Rough figures, taken from calculations and perturbed at random

Q: What does approximate HSE06 give for the Ga_Si substitutional defect with the Be-on-Si substitution as its nearest neighbour in 4H-SiC (P63mc)?
A: The complex binding energy for total charge -2 is -0.39 eV.

Q: What does approximate HSE06 give for the N-on-O substitution with N occupying one O site as its nearest neighbour in HfO2 (Pca21)?
A: The energy lowering upon pairing, N_O(+1) + N_O(+2) → N_O–N_O(+3) is 3.09 eV.